Rough figures, taken from calculations and perturbed at random

crystal & symmetry & case & theory & remark & result \\
\hline
diamond cubic Si & - & N_Si-Zn_Si complex & approximate HSE06 & - & binding energy (positive if they attract) (Fermi level at the valence band's top) 1.14 eV \\
monoclinic ZrO2 & - & nitrogen replacing an oxygen atom paired with strontium at a zirconium site & approximate HSE06 & N_O–Sr_Zr(0) has rearranged away from the named sites; the host may rearrange around N_O–Sr_Zr(0); the host may rearrange around Sr_Zr(0) & binding energy in the neutral charge state 2.67 eV \\
β-Si3N4 & - & Mg_Si substitutional defect adjacent to C on the Si sublattice & approximate HSE06 & the host may rearrange around C_Si–Mg_Si(+1) & binding energy of the complex formed via C_Si(+1) + Mg_Si(0) → C_Si–Mg_Si(+1) 3.22 eV \\
sapphire (Al2O3) & - & Ca substituting for Al paired with a vacancy on the Al sublattice at nearest-neighbour distance & approximate HSE06 & Ca_Al–v_Al can rearrange into a lower defect; v_Al can rearrange into a lower defect & pair binding energy at total charge -2 0.61 eV \\
polar orthorhombic HfO2 & - & nearest-neighbor pair of Ti at a Hf site and a Sr atom occupying a Hf site & approximate HSE06 & the host may rearrange around Sr_Hf–Ti_Hf(+1); the host may rearrange around Sr_Hf(+1) & binding energy of the complex formed via Sr_Hf(+1) + Ti_Hf(0) → Sr_Hf–Ti_Hf(+1) 0.65 eV \\
β-Ga2O3 & - & Si_Ga-H_i complex & approximate HSE06 & - & neutral-state association energy 0.01 eV \\
HfZrO4 & Pc & complex of Mg occupying one Hf site and the La-on-Hf substitution at nearest-neighbour separation, an ordered alloy & approximate HSE06 & the host may rearrange around Mg_Hf(+1); a lower state of Mg_Hf(+1) may be missing & binding energy (positive if they attract) (La_Hf(-1) + Mg_Hf(+1) → La_Hf–Mg_Hf(0)) 1.16 eV \\
germanium & - & O at an interstitial site directly beside an interstitial O atom & approximate HSE06 & - & binding energy (positive if they attract) (Fermi level at the conduction band's bottom) 0.6 eV \\
alpha-GaN & - & Be replacing a Ga atom paired with Li in place of one Ga atom & approximate HSE06 & the host may rearrange around Be_Ga–Li_Ga(0) & fixed-charge binding energy (q = 0) 0.98 eV \\
α-quartz SiO2 & - & Ge on the Si site beside a C_Si substitution & approximate HSE06 & - & binding energy of the neutral pair 0.15 eV \\
3C-SiC & F-43m & carbon in place of one silicon atom next to a H_i interstitial & approximate HSE06 & - & binding energy in the neutral charge state 2.76 eV \\
crystalline InGaZnO4, with Ga and Zn ordered in rows & - & nearest-neighbor pair of an extra, interstitial H atom and a F_i interstitial & approximate HSE06 & F_i can rearrange into a lower defect & binding energy for F_i(-1) + H_i(+1) → F_i–H_i(0) 0.77 eV \\
zinc-blende InP & F-43m & single S atom replacing P with Si on the In sublattice as its nearest neighbour & approximate HSE06 & - & binding energy (positive if they attract) (between neutral defects) -0.56 eV \\
2H-MoS2 & - & complex of a Cl_S substitution and a H_i interstitial & approximate HSE06 & - & fixed-charge binding energy for Cl_S(0) + H_i(-1) → Cl_S–H_i(-1) 0.52 eV \\
bixbyite In2O3 & - & nearest-neighbor pair of a F interstitial and Ge at an In site & approximate HSE06 & Ge_In–F_i can rearrange into a lower defect; F_i can rearrange into a lower defect & neutral-state association energy 2.4 eV \\
2H-AlN & - & nearest-neighbour configuration of a single H interstitial and substitutional Be on the Al site & approximate HSE06 & - & charge-neutral pair binding energy 4.89 eV \\
HfSiO4 & I41/amd & N on the O sublattice and the P-on-Si substitution side by side & approximate HSE06 & - & binding energy, neutral complex from neutral partners 5.67 eV \\